Machine-learning estimates, not calculations

Formula & Space group & System & Method & Remark & Result \\
\hline
diamond cubic Si & Fd-3m & Sb on Si's site next to interstitial Fe & ML-predicted HSE06 & - & E_bind (Fermi energy at mid-gap, energy cost of separating the pair) -0.17 eV \\
Si2N2O (disilicon dinitride oxide) & Cmc21 & migration of the gallium interstitial, orthorhombic, neutral & surrogate r²SCAN & - & migration barrier 0.73 eV \\
hexagonal La2O3 & P-3m1 & Zn on La's site next to a vacancy of La & ML-predicted HSE06 & - & E_bind (Fermi energy at the conduction band edge, energy cost of separating the pair) -0.76 eV \\
rutile TiO2 & P42/mnm & Ga on Ti's site next to Mo on Ti's site & estimated HSE06 & - & E_bind (Ga_Ti[1-] + Mo_Ti[2+] -> (Ga_Ti-Mo_Ti)[1+], energy cost of separating the pair) 0.22 eV \\
beta-gallia & C2/m & cadmium–vacancy complex (CdGa–VGa) & ML-HSE06 & shallow levels aren't counted & (2+/1+) level relative to the valence band maximum 0.66 eV \\
4H-silicon carbide & - & phosphorus–tin complex (PC–SnC) & ML-estimated HSE06 & shallow levels aren't counted & (2+/1+) level relative to the valence band maximum 0.45 eV \\
TaN (tantalum mononitride) & P-6m2 & vacancy-mediated cobalt diffusion on the nitrogen sublattice, WC-type & surrogate r²SCAN & - & migration barrier 4.76 eV \\
zircon-type hafnium orthosilicate & - & aluminum–carbon complex (Al_Hf–C_i) & surrogate HSE06 & - & E_bind (neutral pair from neutral constituents, energy cost of separating the pair) 4.46 eV \\
monoclinic zirconium oxide & P21/c & magnesium–zinc complex (MgZr–ZnZr) & ML-HSE06 & - & E_bind (Fermi energy at the conduction band edge, energy cost of separating the pair) -0.53 eV \\
rutile stannic oxide & - & lithium–tin complex (LiSn–SnO) & ML-predicted HSE06 & - & E_bind (neutral pair from neutral constituents, energy cost of separating the pair) 7.38 eV \\
GaN (gallium(III) nitride) & - & migration of the tantalum interstitial, +4 charge state & ML-estimated r²SCAN & - & migration barrier 1.63 eV \\
InP (indium(III) phosphide) & - & iron–fluorine complex (Fe_In–F_i) & ML-estimated HSE06 & shallow levels aren't counted & acceptor ionization energy (0/1-) 0.56 eV \\